Estimates, from a fitted model

For each compound: ML-estimated lattice constant a [Å]; ML-estimated enthalpy of formation ΔH_f [eV/atom]; ML-estimated mean atomic volume [Å³]; ML-estimated Young's modulus [GPa]; ML-estimated thermal conductivity k [W/(cm K)]
platinum diboride (PtB2) (P6/mmm) = 3.592 -0.02 9.56 224 0.398
Au2Li4N4Zn (P6222) = 5.321 -0.25 11.48 112 0.0387
Mn3Ga0.31Sn0.69C (Pm-3m) = 4.221 -0.12 12.63 168 0.0462
K2AgBiCl6 (Fm-3m) = 10.86 -1.5 29.5 21.6 0.00435
Mn3IrP2Sr3O14 (P321) = 9.29 -2.6 12.91 97 0.0171
Ba3Ta6Ge4O23 (P-62m) = 7.75 -2.8 14.33 164 0.0193
InSbIr2S2 (I-42d) = 7.36 -0.53 18.85 165 0.055
Cu0.766Ag0.257In0.708Al0.3Te1.969 (I-42d) = 6.294 -0.36 29.4 51 0.0139
GaO7SbY2 (Fd-3m) = 10.54 -2.9 11.94 249 0.0238
NaNi2P2 (I4/mmm) = 3.826 -0.57 14.11 122 0.281
NdPt3S4 (Pm-3n) = 6.46 -1.0 18.69 103 0.067
DyPd1.98Pt0.02Ti2 (I4/mmm) = 3.716 -0.62 18.21 95 0.174
SrBi2O4 (I41/amd) = 7.62 -1.8 18.28 49.0 0.0173
MgGdP2Ag (P-3m1) = 4.263 -0.9 20.7 100 0.0199
La3AlC (Pm-3m) = 5.135 -0.38 28.0 86 0.0473
LaAgSn2 (P4/nmm) = 4.624 -0.60 25.6 78 0.169
SrNi3H6Cl2O6 (R-3m) = 5.312 -1.4 11.09 69 0.0298
MgNi2Si (Fm-3m) = 5.893 -0.47 11.98 173 0.64
GdAl2.93Ge0.07 (P63/mmc) = 6.41 -0.47 19.80 120 0.179
K3InS3O12 (R3c) = 10.01 -1.9 14.80 40.7 0.0140
Zr5NiBi3 (P63/mcm) = 9.31 -0.60 22.0 144 0.089
HfFe0.23In1.77 (P63/mmc) = 7.31 -0.29 21.0 131 0.084
Ba7I2F12 (P-6) = 6.66 -3.9 21.1 55 0.0169
B4CeO12Y3 (R32) = 9.14 -3.4 11.72 165 0.0408